{"compound": "junction between InP₀.₁₈₇₅As₀.₈₁₂₅ and Ga₀.₀₆₂₅In₀.₉₃₇₅As, strained to GaSb (001)", "method": "ML-HSE06 + spin-orbit coupling", "remark": "this method failed a lab check", "hole barrier from the first layer into the second [eV]": -0.1}
{"compound": "Al0.5625Ga0.4375P/In0.3125Ga0.6875P on Al0.3125Ga0.6875As(001)", "method": "ML-HSE06 + spin-orbit coupling", "remark": "this method failed a lab check", "hole barrier from the first layer into the second [eV]": -0.2}
{"compound": "junction between Ga₀.₄₃₇₅In₀.₅₆₂₅As and In₀.₈₁₂₅Ga₀.₁₈₇₅As₀.₆₈₇₅P₀.₃₁₂₅, strained to GaAs (001)", "method": "ML-HSE06 + spin-orbit coupling", "remark": "this method failed a lab check", "hole barrier from the first layer into the second [eV]": 0.1}
{"compound": "junction between InSb₀.₀₆₂₅As₀.₉₃₇₅ and In₀.₁₂₅Al₀.₈₇₅As₀.₁₂₅Sb₀.₈₇₅, strained to In₀.₅₅Ga₀.₄₅As (001)", "method": "ML-HSE06 + spin-orbit coupling", "remark": "this method failed a lab check", "hole barrier from the first layer into the second [eV]": -0.2}
{"compound": "junction between Ge₀.₅Si₀.₅ and In₀.₅Ga₀.₅As₀.₇₅P₀.₂₅, strained to Si₀.₀₃Ge₀.₉₇ (001)", "method": "ML-HSE06 + spin-orbit coupling", "remark": "this method failed a lab check", "hole barrier from the first layer into the second [eV]": 0.2}
{"compound": "junction between In₀.₅₆₂₅Al₀.₄₃₇₅As₀.₆₂₅P₀.₃₇₅ and In₀.₄₃₇₅Al₀.₅₆₂₅As₀.₅P₀.₅, strained to InP (001)", "method": "ML-HSE06 + spin-orbit coupling", "remark": "this method failed a lab check", "hole barrier from the first layer into the second [eV]": 0.1}
{"compound": "junction between Zn₀.₄₃₇₅Mg₀.₅₆₂₅Se₀.₃₁₂₅Te₀.₆₈₇₅ and InP₀.₁₈₇₅As₀.₈₁₂₅, strained to InAs₀.₁₈₇₅P₀.₅Sb₀.₃₁₂₅ (001)", "method": "ML-HSE06 + spin-orbit coupling", "remark": "this method failed a lab check", "hole barrier from the first layer into the second [eV]": -0.5}
{"compound": "junction between Ge and Ge₀.₂₁₈₇₅Si₀.₇₈₁₂₅, strained to Ge (001)", "method": "ML-HSE06 + spin-orbit coupling", "remark": "this method failed a lab check", "hole barrier from the first layer into the second [eV]": 0.4}
{"compound": "junction between In₀.₁₈₇₅Al₀.₀₆₂₅Ga₀.₇₅As and Zn₀.₈₁₂₅Cd₀.₁₂₅Mg₀.₀₆₂₅S₀.₁₂₅Se₀.₈₇₅, strained to In₀.₄₃₇₅Ga₀.₅₆₂₅As (110)", "method": "ML-HSE06 + spin-orbit coupling", "remark": "this method failed a lab check", "hole barrier from the first layer into the second [eV]": 1.0}
{"compound": "junction between Ga₀.₃₇₅Al₀.₆₂₅Sb and In₀.₀₆₂₅Ga₀.₉₃₇₅As₀.₃₁₂₅Sb₀.₆₈₇₅, strained to Hg₀.₂₅Cd₀.₇₅Se (110)", "method": "ML-HSE06 + spin-orbit coupling", "remark": "this method failed a lab check", "hole barrier from the first layer into the second [eV]": -0.2}
{"compound": "junction between In₀.₀₆₂₅Al₀.₃₁₂₅Ga₀.₆₂₅As and InP, strained to GaSb (001)", "method": "ML-HSE06 + spin-orbit coupling", "remark": "this method failed a lab check", "hole barrier from the first layer into the second [eV]": 0.4}
{"compound": "junction between AlSb₀.₆₂₅P₀.₃₇₅ and In₀.₅₆₂₅Ga₀.₄₃₇₅As₀.₃₇₅P₀.₆₂₅, strained to InP (001)", "method": "ML-HSE06 + spin-orbit coupling", "remark": "this method failed a lab check", "hole barrier from the first layer into the second [eV]": 0.2}
{"compound": "Zn0.9375Mg0.0625Te/MgSe0.75Te0.25 on ZnTe(001)", "method": "ML-HSE06 + spin-orbit coupling", "remark": "this method failed a lab check", "hole barrier from the first layer into the second [eV]": 1.1}
{"compound": "junction between Ga₀.₃₇₅Al₀.₆₂₅As and Ga₀.₃₁₂₅Al₀.₆₈₇₅As, strained to In₀.₃₇₅Ga₀.₆₂₅As (001)", "method": "ML-HSE06 + spin-orbit coupling", "remark": "this method failed a lab check", "hole barrier from the first layer into the second [eV]": 0.0}
{"compound": "Al0.5Ga0.5As0.625Sb0.375/AlP on GaAs(110)", "method": "ML-HSE06 + spin-orbit coupling", "remark": "this method failed a lab check", "hole barrier from the first layer into the second [eV]": 1.3}
{"compound": "junction between AlP₀.₂₅As₀.₇₅ and Ge₀.₅₆₂₅Si₀.₄₃₇₅, strained to Ge (110)", "method": "ML-HSE06 + spin-orbit coupling", "remark": "this method failed a lab check", "hole barrier from the first layer into the second [eV]": -1.0}
{"compound": "In0.3125Al0.6875N/AlN on AlN(0001)", "method": "ML-HSE06 + spin-orbit coupling", "remark": "this method failed a lab check", "hole barrier from the first layer into the second [eV]": 0.8}
{"compound": "junction between Al₀.₇₅In₀.₂₅P and AlP₀.₄₃₇₅As₀.₅₆₂₅, strained to Si₀.₂₅Ge₀.₇₅ (001)", "method": "ML-HSE06 + spin-orbit coupling", "remark": "this method failed a lab check", "hole barrier from the first layer into the second [eV]": -0.1}
{"compound": "junction between InSb₀.₁₈₇₅P₀.₈₁₂₅ and GaSb₀.₂₅As₀.₇₅, strained to GaSb (001)", "method": "ML-HSE06 + spin-orbit coupling", "remark": "this method failed a lab check", "hole barrier from the first layer into the second [eV]": -0.4}
{"compound": "In0.75Ga0.25As/Al0.3125Ga0.6875As0.125Sb0.875 on GaSb(001)", "method": "ML-HSE06 + spin-orbit coupling", "remark": "this method failed a lab check", "hole barrier from the first layer into the second [eV]": -0.3}
{"compound": "junction between In₀.₁₈₇₅Al₀.₀₆₂₅Ga₀.₇₅As and Ga₀.₇₅Al₀.₂₅Sb, strained to In₀.₁₂₅Al₀.₈₇₅As (001)", "method": "ML-HSE06 + spin-orbit coupling", "remark": "this method failed a lab check", "hole barrier from the first layer into the second [eV]": -1.0}
{"compound": "GaAs0.1875P0.8125/GaP0.875Sb0.125 on Al0.0625Ga0.9375As(001)", "method": "ML-HSE06 + spin-orbit coupling", "remark": "this method failed a lab check", "hole barrier from the first layer into the second [eV]": -0.1}
{"compound": "junction between Al₀.₆₂₅In₀.₃₇₅As and GaSb₀.₀₆₂₅As₀.₉₃₇₅, strained to In₀.₅₆₂₅Al₀.₄₃₇₅P (001)", "method": "ML-HSE06 + spin-orbit coupling", "remark": "this method failed a lab check", "hole barrier from the first layer into the second [eV]": -0.3}
{"compound": "Hg0.25Cd0.75Te/Hg0.375Mg0.625Te on CdTe(110)", "method": "ML-HSE06 + spin-orbit coupling", "remark": "this method failed a lab check", "hole barrier from the first layer into the second [eV]": 0.3}
{"compound": "junction between Ga₀.₈₇₅In₀.₁₂₅Sb and InAs, strained to Al₀.₁₂₅Ga₀.₈₇₅As₀.₇₅Sb₀.₂₅ (001)", "method": "ML-HSE06 + spin-orbit coupling", "remark": "this method failed a lab check", "hole barrier from the first layer into the second [eV]": 0.8}
{"compound": "junction between GaAs₀.₆₂₅P₀.₁₈₇₅Sb₀.₁₈₇₅ and Ga₀.₉₃₇₅Al₀.₀₆₂₅As, strained to Ge (110)", "method": "ML-HSE06 + spin-orbit coupling", "remark": "this method failed a lab check", "hole barrier from the first layer into the second [eV]": 0.2}
{"compound": "In0.875Al0.125As0.1875P0.8125/In0.75Ga0.25As0.8125P0.1875 on InP(001)", "method": "ML-HSE06 + spin-orbit coupling", "remark": "this method failed a lab check", "hole barrier from the first layer into the second [eV]": -0.4}
{"compound": "junction between GaSb₀.₆₈₇₅P₀.₃₁₂₅ and In₀.₈₁₂₅Al₀.₁₈₇₅As₀.₈₁₂₅Sb₀.₁₈₇₅, strained to Ge₀.₈₇₅Sn₀.₁₂₅ (001)", "method": "ML-HSE06 + spin-orbit coupling", "remark": "this method failed a lab check", "hole barrier from the first layer into the second [eV]": 0.2}
{"compound": "Si0.9375Sn0.0625/Ge0.96875Sn0.03125 on Si(110)", "method": "ML-HSE06 + spin-orbit coupling", "remark": "this method failed a lab check", "hole barrier from the first layer into the second [eV]": -0.9}
{"compound": "In0.0625Ga0.9375As0.8125P0.1875/GaAs0.6875P0.3125 on GaAs(110)", "method": "ML-HSE06 + spin-orbit coupling", "remark": "this method failed a lab check", "hole barrier from the first layer into the second [eV]": 0.0}
{"compound": "junction between GaP₀.₈₁₂₅As₀.₁₈₇₅ and Al₀.₁₈₇₅In₀.₈₁₂₅P, strained to In₀.₃₇₅Al₀.₆₂₅P (001)", "method": "ML-HSE06 + spin-orbit coupling", "remark": "this method failed a lab check", "hole barrier from the first layer into the second [eV]": 0.2}
{"compound": "junction between In₀.₇₅Ga₀.₂₅As₀.₃₁₂₅P₀.₆₈₇₅ and Cd₀.₃₁₂₅Mg₀.₆₈₇₅Se₀.₅Te₀.₅, strained to ZnTe (001)", "method": "ML-HSE06 + spin-orbit coupling", "remark": "this method failed a lab check", "hole barrier from the first layer into the second [eV]": 0.6}